A fitted model's guesses (not calculations):

[ML-DFT (r2SCAN)] Au₂In₂Sr (P4/nmm, No. 129): room-temperature resistivity = 26.2 μΩ-cm